Estimated by a model fitted to DFT

1. Fm-3m Li2Se(110) on Pnnm RuSb2(010): ML-predicted r²SCAN+rVV10 W<sub>sep</sub> 0.68 J/m²
2. orthorhombic HfSi (001)/cubic Mo (110) interface: ML-predicted r²SCAN+rVV10 W<sub>sep</sub> 4 J/m²
3. cubic TiW (110) [bcc (110)]/hexagonal TiB<sub>2</sub> (10-12) interface: ML-predicted r²SCAN+rVV10 W<sub>sep</sub> 4.88 J/m²
4. Fd-3m Si(100) on Fm-3m BaSe(100): ML-predicted r²SCAN+rVV10 W<sub>sep</sub> 0.71 J/m²
5. Pmmn Cu3Ge(001) on I41md NbP(001): ML-predicted r²SCAN+rVV10 W<sub>sep</sub> 3.54 J/m²
6. cubic Ca (110)/cubic Co<sub>2</sub>MnSi (110) interface: ML-predicted r²SCAN+rVV10 W<sub>sep</sub> 2.29 J/m²
7. cubic Cu (111)/cubic PdSb<sub>2</sub> (110) interface: ML-predicted r²SCAN+rVV10 W<sub>sep</sub> 2.18 J/m²
8. NiAl (110) deposited on Si-ended A15-type V<sub>3</sub>Si (111): ML-predicted r²SCAN+rVV10 (remark: this method has passed no lab check, and failed one on pairs that react) W<sub>sep</sub> 3.33 J/m²
9. monoclinic Cu<sub>2</sub>SnS<sub>3</sub> (010)/cubic SrN<sub>2</sub>O<sub>6</sub> (110) interface: ML-predicted r²SCAN+rVV10 W<sub>sep</sub> 0.43 J/m²
10. hexagonal PtSb (10-11)/rhombohedral SbI<sub>3</sub> (10-11) interface: ML-predicted r²SCAN+rVV10 (remark: this method failed a lab check: work of separation) W<sub>sep</sub> 0.88 J/m²
11. Pt (111) deposited on Si-ended W5Si3-type W<sub>5</sub>Si<sub>3</sub> (110): ML-predicted r²SCAN+rVV10 (remark: this method has passed no lab check, and failed one on pairs that react) W<sub>sep</sub> 4.28 J/m²
12. cubic Fe (110)/tetragonal CuGaSe<sub>2</sub> (110) interface: ML-predicted r²SCAN+rVV10 (remark: this method failed a lab check: work of separation) W<sub>sep</sub> 1.82 J/m²